TiZn3 on AlGaSb2 (001) by ML-r2SCAN with HSE06 band edges (remark: this method failed a lab check) → electron barrier 0.50 eV
Rh3Te2 on Si (100), with Ga segregated at the interface by ML-r2SCAN with HSE06 band edges (remark: this method failed a lab check) → electron barrier 0.65 eV
ScRh3 on AlAs (001) by ML-r2SCAN with HSE06 band edges (remark: this method failed a lab check) → electron barrier 0.72 eV
Pd2Ge on InP (110) by ML-r2SCAN with HSE06 band edges (remark: this method failed a lab check) → electron barrier 0.37 eV
NbCrN on N-terminated diamond(001) by ML-r2SCAN with HSE06 band edges (remark: this method failed a lab check) → electron barrier 3.45 eV
CaSi on H-terminated diamond (100) by ML-r2SCAN with HSE06 band edges (remark: this method failed a lab check) → electron barrier 3.25 eV
Y3Au2 on Si (100) by ML-r2SCAN with HSE06 band edges (remark: this method failed a lab check) → electron barrier 0.13 eV
PdGa on Si (111), with Be segregated at the interface by ML-r2SCAN with HSE06 band edges (remark: this method failed a lab check) → electron barrier 0.67 eV
Mo3Ge on 4H-SiC (000-1) by ML-r2SCAN with HSE06 band edges (remark: this method failed a lab check) → electron barrier 1.45 eV
YGa on Cd2SeTe(001) by ML-r2SCAN with HSE06 band edges (remark: this method failed a lab check) → electron barrier -0.23 eV
ZrGa on AlN (0001) by ML-r2SCAN with HSE06 band edges (remark: this method failed a lab check) → electron barrier 2.29 eV
ScPd3 on BAs (110) by ML-r2SCAN with HSE06 band edges (remark: this method failed a lab check) → electron barrier 1.45 eV